Surrogate-model predictions

With ML-estimated HSE, we obtain for P on Hf's site next to Ti on Hf's site in HfZrO4 [Pc] (an ordered alloy) (remark: shallow levels aren't counted) a (0/+1) defect level above the top of the valence band of 3.7 eV.

With ML-HSE, we obtain for the In-Si pair (In_Al–Si_Al) in wurtzite AlN [No. 186] (remark: shallow levels aren't counted) a (−1/+1) defect level above the top of the valence band of 5.34 eV.

Calculations on the N-Cu pair (N_O–Cu_i) in wurtzite OZn [No. 186] with ML-predicted HSE (remark: shallow levels aren't counted) yield a (0/+1) defect level above the top of the valence band of 1.39 eV.

With ML-estimated HSE, we obtain for Be on Ga's site next to interstitial vanadium (V, which isn't a vacancy) in wurtzite GaN [P63mc] (remark: shallow levels aren't counted) a (+1/+2) defect level above the top of the valence band of 2.05 eV.

With ML-estimated HSE, we obtain for the F-Si pair (F_As–Si_In) in CuAu-I ordered In0.5Ga0.5As (ordered alloy phase) (remark: shallow levels aren't counted) a (+1/+3) defect level above the top of the valence band of 0.15 eV.

With ML-predicted HSE, we obtain for the Se-vacancy pair (Se_O–v_O) in bixbyite In2O3 (remark: shallow levels aren't counted) a (+2/+4) defect level above the top of the valence band of 0.72 eV.

With estimated HSE, we obtain for the As-Mg pair (As_Al–Mg_Al) in α-Al2O3 [No. 167] (remark: shallow levels aren't counted) a (−3/−1) defect level above the top of the valence band of 6.39 eV.

Calculations on Ba on B's site next to In on B's site in cubic BAs [F-43m] with ML-estimated HSE (remark: shallow levels aren't counted) yield a (0/+1) defect level above the top of the valence band of 0.68 eV.